Wherever a method is named below, the value is a machine-learned estimate of what it would give, not a calculation or measurement. Some random noise has been added.

For the pair binding strength (energy by which the neutral pair lies below its separate neutral constituents) for an interstitial Hf atom directly beside the Sb_O substitutional defect in Si2N2O (Cmc21), the surrogate HSE06 value is 4.9 eV.
System: one Se atom in place of a host S atom immediately neighbouring a single S adatom in monolayer WS2; functional: surrogate HSE06; neutral-pair binding energy: 0.46 eV.
In the case of Zr at an interstitial site and Cr substituting for Zn on neighbouring sites in zinc-blende ZnTe (remark: all defects neutral), the pair binding energy from surrogate HSE06 is 1.17 eV.
The surrogate HSE06 number for the binding energy (drop in energy from two distant neutral defects to one neutral pair) of the nearest-neighbour configuration of an extra Sc atom between lattice sites and Al at a site normally held by Ga in GaN is about 1.0 eV.
